ML-DFT (r2SCAN) gives MgSB6 in Cmce a bulk modulus B of 165 GPa. ML-r2SCAN+rVV10 gives Dy2(CN2)NCl in Cmmm a bulk modulus B of 103 GPa. ML-DFT (r2SCAN) gives NiAgIn4 in P4/mmm a bulk modulus B of 74 GPa. ML-DFT (r2SCAN) gives HfTiSnO6 in Pna21 a bulk modulus B of 204 GPa. ML-DFT (r2SCAN) gives Ti6Al9Ga6Ru in Cc a bulk modulus B of 123 GPa. ML-DFT (r2SCAN) predicts that Y6CuGe2P4Pt2 in R3m has a bulk modulus B of 101 GPa. ML-DFT (r2SCAN) predicts that Ca2YRhTe6 in P-4m2 has a bulk modulus B of 47.5 GPa. ML-DFT (r2SCAN) predicts that Ba3In3Al in C2/m has a bulk modulus B of 26.8 GPa.